Output of a DFT surrogate for real and hypothetical materials (not simulated directly)

| Crystal | Symmetry | System | Theory | Remark | Result |
|---|---|---|---|---|---|
| a-Hf₀.₆P₀.₄O₂.₂/GaN stack | - | - | ML-r2SCAN with hybrid band edges | a learned potential made the glass; this method failed a lab check | electron barrier 3.08 eV |
| amorphous Ge₀.₁₇Te₀.₄Se₀.₄₃ | - | - | ML-r2SCAN+rVV10 | a learned potential made the glass | density 4.86 g/cm³ |
| Zr₇MnNbTe₁₁Se₇ | #156 | - | ML-r2SCAN+rVV10 | - | plasma frequency 1.54 eV |
| Ca3Mg2In2As4 | P-3m1 | (10-12) surface, from the bulk band edges | ML-r2SCAN meta-GGA | - | ionization energy 3.32 eV |